# Predictions of a model fitted to DFT for possibly hypothetical materials

When CaSb3 [R-3m, No. 166] is calculated with ML-r²SCAN+rVV10, the predicted band gap E_g is 0.00 eV.

When Ir2TaScLa [I-4m2, No. 119] is calculated with ML-r2SCAN, the predicted band gap E_g is 0.00 eV.

When Rh2Ti3Ge3 [Cmcm, No. 63] is calculated with ML-r2SCAN, the predicted band gap E_g is 0.00 eV.

We ran ML-r2SCAN on Ti3MoSi2 [Cmmm] and found that its predicted band gap E_g is 0.00 eV.

We ran ML-r2SCAN on Pd12WMg3 [Cmce, No. 64] and found that its predicted band gap E_g is 0.00 eV.

We ran ML-r2SCAN on GaHfO3 [C2/m] and found that its predicted band gap E_g is 3.43 eV.

We ran ML-r2SCAN on Cr4AlGeAg2 [P-6m2, No. 187] and found that its predicted band gap E_g is 0.00 eV.

We ran ML-r²SCAN+U+rVV10 on Gd3CsN6 [R-3] and found that its predicted band gap E_g is 0.15 eV.